Estimated by a model fitted to DFT

With surrogate r²SCAN+rVV10, we obtain for I4/mmm Ba2HfS4(110) on F-43m BN(110) a work of separation of 0.58 J/m².
Calculations on P6222 NbSi2(0001) on Fm-3m Th(100) with surrogate r²SCAN+rVV10 yield a work of separation of 2.92 J/m².
With surrogate r²SCAN+rVV10, we obtain for the V3Sb(100)/K2PdCl4(001) interface (remark: this method failed a lab check: work of separation) a work of separation of 1.72 J/m².
Calculations on the Al(100)/BeSe(100) interface with surrogate r²SCAN+rVV10 (remark: this method failed a lab check: work of separation) yield a work of separation of 0.74 J/m².